These calculated values have been blurred a little, so none is exact

approximate r²SCAN gives Fe migration by the interstitial mechanism in Al2O3 (space group R-3c) (corundum, charge +3, unpaired electrons: 1) (remark: 1 of the search's elastic bands or relaxations gave no result, which could hide a lower path; If the spin changes on the way, to 3 unpaired electrons, the barrier in r2SCAN in the smaller cell could be as low as 3.35 eV; If the spin changes on the way, to 5 unpaired electrons, the barrier in r2SCAN could be as low as 2.87 eV; In HSE06 the form with 5 unpaired electrons is 0.38 eV lower, and its own barrier is 2.80 eV) a migration energy barrier along the [0 0 1] direction of 3.69 eV.

approximate r²SCAN gives interstitial As (As_{i}) diffusion in zircon-type ZrSiO4 (q=+3) a migration energy barrier along the [0 0 1] direction of 1.04 eV.